Surrogate-model predictions

[surrogate r2SCAN+rVV10] tetragonal WB (001) grown on rhombohedral Y₂C (0001): work of interfacial separation = 3.6 J m⁻²
[surrogate r2SCAN+rVV10] hexagonal ZrB₂ (10-11) grown on trigonal Ti₆O (0001): work of interfacial separation = 4.5 J m⁻²
[surrogate r2SCAN+rVV10] body-centered cubic Mo (100) grown on cubic LaSn₃ (100): work of interfacial separation = 3.2 J m⁻²
[surrogate r2SCAN+rVV10] hexagonal YCuO₂ (10-10) grown on tetragonal BaWO₄ (101): work of interfacial separation = 0.6 J m⁻²
[surrogate r2SCAN+rVV10] Im-3m V(110) on P21/m HfSe3(001) (remark: this method failed a lab check: work of separation): work of interfacial separation = 2.6 J m⁻²
[surrogate r2SCAN+rVV10] cubic PdCu₃ (100) grown on zinc-blende BN (100) (remark: this method failed a lab check: work of separation): work of interfacial separation = 2.5 J m⁻²
[surrogate r2SCAN+rVV10] cubic SrTl (110) grown on cubic CoSi (100): work of interfacial separation = 2 J m⁻²
[surrogate r2SCAN+rVV10] monoclinic Nb₂O₅ (001) grown on tetragonal SnO₂ (100): work of interfacial separation = 1 J m⁻²
[surrogate r2SCAN+rVV10] In(101) on MgGa2O4(001) (spinel structure) (remark: this method failed a lab check: a work of adhesion's change between two substrates): work of separation (WoS) = 0.5 J m⁻²
[surrogate r2SCAN+rVV10] cubic ScSe (100) grown on normal spinel MgIn₂S₄ (100) (remark: this method failed a lab check: work of separation): work of interfacial separation = 1.1 J m⁻²
[surrogate r2SCAN+rVV10] cubic TaN (100) grown on CsCl-type VTc (110): work of interfacial separation = 3.9 J m⁻²
[surrogate r2SCAN+rVV10] hexagonal Nb₃S₄ (10-10) grown on rhombohedral Ni₃Se₂ (11-20): work of interfacial separation = 2.1 J m⁻²
[surrogate r2SCAN+rVV10] Pm-3m NbIr3(110) on Fd-3m La2Zr2O7(110) (remark: this method failed a lab check: work of separation): work of interfacial separation = 1.7 J m⁻²
[surrogate r2SCAN+rVV10] Pmmn RuB2(001) on P63mc MgTe(10-10) (remark: this method failed a lab check: work of separation): work of interfacial separation = 1.6 J m⁻²
[surrogate r2SCAN+rVV10] P-6m2 NbN(10-10) on P6/mmm SrAg5(10-10): work of interfacial separation = 1.9 J m⁻²
[surrogate r2SCAN+rVV10] antifluorite Rh₂P (100) grown on FeSi-type PdGa (100): work of interfacial separation = 3.5 J m⁻²
[surrogate r2SCAN+rVV10] Pd (111) on N-terminated Ta₂N (−12−11) (remark: this method has passed no lab check, and failed one on pairs that react): work of separation (WoS) = 3.9 J m⁻²
[surrogate r2SCAN+rVV10] CrSi2-type NbGe₂ (10-11) grown on tetragonal SnO₂ (100) (remark: this method failed a lab check: work of separation): work of interfacial separation = 1.7 J m⁻²
[surrogate r2SCAN+rVV10] Rh(001) on LiAlO2(100) (γ-LiAlO2 structure) (remark: this method failed a lab check: a work of adhesion's change between two substrates): work of separation (WoS) = 0.9 J m⁻²
[surrogate r2SCAN+rVV10] tetragonal TaAs (103) grown on face-centered cubic Au (100): work of interfacial separation = 1.9 J m⁻²
[surrogate r2SCAN+rVV10] hexagonal K₃Bi (0001) grown on rhombohedral LaAlO₃ (0001): work of interfacial separation = 0.8 J m⁻²
[surrogate r2SCAN+rVV10] Pbcm CaNb2O4(100) on I-42d AgAlSe2(101): work of interfacial separation = 1 J m⁻²
[surrogate r2SCAN+rVV10] face-centered cubic Au (110) grown on C15 PrPt₂ (110): work of interfacial separation = 2.9 J m⁻²
[surrogate r2SCAN+rVV10] pyrite-type PdAs₂ (100) grown on NaCl-type TbAs (100): work of interfacial separation = 1.3 J m⁻²